This document contains no calculations or measurements, only machine-learned estimates of what each named method would give. Some random noise has been added.

For the binding energy (positive if they attract) (between neutral defects) of Ca on Si's site next to interstitial Ni in diamond cubic Si (Fd-3m), ML-estimated HSE06 yields 1.92 eV.
For reference, the ML-estimated HSE06 pairing energy (neutral pair from neutral constituents, > 0 is attractive) for a zinc-for-germanium substitution neighboring iron at an interstitial site in zinc-blende SiGe (compositionally ordered alloy) is 1.8 eV.
If ML-estimated r2SCAN is used for interstitial Ru at the junction of Ni3Ge (Cu3Au type) and Si(001) (remark: an idealized interface), the resulting segregation energy (final minus initial energy as the dopant leaves the semiconductor interior for the best interface site) is about -1.83 eV.
Modelling the In(101)/sinoite-structured Si2N2O(010) junction incorporating 10.5 Ti atoms per square nanometre (remark: not checked against measurements) with ML-estimated r2SCAN, one finds that the work of separation is about 2.2 J/m².
If you need the binding energy (positive if they attract) (between neutral defects) for a lithium interstitial neighboring oxygen-site bromine (Li_i–Br_O) in quartz-type GeO2, ML-estimated HSE06 gives about 0.20 eV.
